Calculated results with some random noise added

Q: What does approximate HSE06 hybrid DFT give for the Sn–W complex (SnHf–WHf) in monoclinic hafnium(IV) oxide (P2_1/c, No. 14)?
A: The (2+/1+) double donor level below the conduction band is 3.06 eV.

Task: estimate the approximate HSE06 hybrid DFT result for C on N's site next to Si on N's site in beta-Si3N4 (P63/m).
Answer: (0/2-) transition level below the conduction band 1.16 eV

Task: estimate the approximate HSE06 hybrid DFT result for the Si–O complex (Si_Y–O_i) in C-type yttrium sesquioxide.
Answer: (1+/1-) transition level below the conduction band 4 eV

Task: estimate the approximate HSE06 hybrid DFT result for the Ge–Zn complex (GeAl–ZnAl) in corundum (aluminum(III) oxide).
Answer: (1+/0) donor level below the conduction band 7.4 eV

Task: estimate the approximate HSE06 hybrid DFT result for B on Al's site next to Zr on Al's site in wurtzite AlN (P63mc).
Answer: (0/1-) acceptor level below the conduction band 0.98 eV

Q: What does approximate HSE06 hybrid DFT give for the Mg–vacancy complex (MgGa–VGa) in cubic gallium monoarsenide (remark: Mg_Ga–v_Ga can rearrange into a lower defect)?
A: The (3-/4-) transition level below the conduction band is 0.05 eV.

Q: What does approximate HSE06 hybrid DFT give for S on C's site next to S on C's site in C (Fd-3m)?
A: The (2+/1+) double donor level below the conduction band is 2.48 eV.

Task: estimate the approximate HSE06 hybrid DFT result for Cl on Te's site next to P on Te's site in zinc-blende CdTe (F-43m) (remark: the host may rearrange around Cl_Te–P_Te(+2)).
Answer: (2+/0) transition level below the conduction band 1.43 eV

Task: estimate the approximate HSE06 hybrid DFT result for O vacancy in wurtzite ZnO (P63mc).
Answer: (2+/0) transition level below the conduction band 0.9 eV

Q: What does approximate HSE06 hybrid DFT give for Zn vacancy in ZnTe (F-43m)?
A: The (1-/2-) double acceptor level below the conduction band is 1.7 eV.

Task: estimate the approximate HSE06 hybrid DFT result for the Mn–Ga complex (Mn_Ga–Ga_i) in wurtzite gallium mononitride (remark: Mn_Ga–Ga_i(+2) has rearranged away from the named sites; Mn_Ga–Ga_i(+1) has rearranged away from the named sites).
Answer: (2+/1+) double donor level below the conduction band 1.2 eV

Task: estimate the approximate HSE06 hybrid DFT result for the F–Si complex (FO–SiHf) in ordered Hf0.5Zr0.5O2 (Pc, No. 7) (atomically ordered alloy) (remark: some electrons of F_O–Si_Hf(-3) may be the host's own; some electrons of F_O–Si_Hf(-5) may be the host's own; F_O–Si_Hf(-5) may not be converged).
Answer: (3-/5-) transition level below the conduction band 0.51 eV

Q: What does approximate HSE06 hybrid DFT give for the Al–vacancy complex (AlSi–VN) in Si2N2O (disilicon dinitride oxide) (Cmc2_1, No. 36) (remark: Al_Si–v_N can rearrange into a lower defect)?
A: The (1-/2-) double acceptor level below the conduction band is 1.78 eV.

Q: What does approximate HSE06 hybrid DFT give for the vacancy–O complex (Vac_Si–O_i) in elemental silicon-I?
A: The (0/1-) acceptor level below the conduction band is 0.41 eV.